Estimates, from a fitted model

# ML-estimated atomic volume [Å³/atom]; ML-estimated maximum zone-centre phonon frequency [cm⁻¹]; ML-estimated melting point [K]; ML-estimated heat of formation [eV per atom]
NiCu3Se2 (No. 214) = 15.32 238 1061 -0.21
Ba2H6Ru = 14.41 1697 1228 -0.59
C2/m AsO3Y3 = 17.37 533 2240 -3.25
S10Zn2Sb9 = 25.3 327 904 -0.36
FePH2O5 = 9.66 2978 889 -1.82
LiEu12ErMo2O26 = 14.17 742 1985 -3.23
KCN5 = 14.53 2560 530 0.18
Ba2H6Si4O4F = 14.81 2475 796 -1.65
LuBi3Al4O12 = 11.58 816 1600 -2.63
Li4La6Ge3Pt2F18 = 15.08 551 1268 -3.31
Li2Ga2SnSe6 = 24.9 370 1018 -0.85
TiAl2H6C4Cl2F6 = 13.41 2798 506 -1.52
Sn2CdH30N10Cl10 = 12.02 2713 543 -0.61
Sc5P7Pd9 = 15.21 397 1608 -1.06
Rb3C12H12Br = 12.77 3357 540 -0.13
Na2SnSb2 = 31.2 197 737 -0.31
P4CoH4O6 = 12.76 2336 623 -1.35
KZn2Ru2C4Br2O24 = 17.16 1502 598 -0.88
V2H9Si3N3O2F6 = 10.64 2620 604 -1.65
SrAg2SnSe4 (No. 23) = 26.6 236 1109 -0.77
BaAs2(HO2)4 = 12.17 2177 826 -1.66
KNaI2 = 39.0 134 840 -1.59
Ca2NiFeN2 = 15.24 703 1565 -0.74
H5C14O2F4 = 10.70 3258 518 -0.38
Rb2Cd3H2I8O = 34.6 859 620 -0.95
NaTm0.4Dy0.6S2 = 22.4 280 1863 -2.09
Na2CdSnSe4 = 27.2 255 996 -0.84
PrMn4Be12 = 10.59 679 1776 -0.17
Sr2BiPd2 = 25.9 155 1298 -0.80
SrMoF6 = 16.42 656 966 -3.20
Fe3PtC4N5 = 14.01 2059 968 0.17
K2Co3H8C2O10 = 10.86 3205 756 -1.26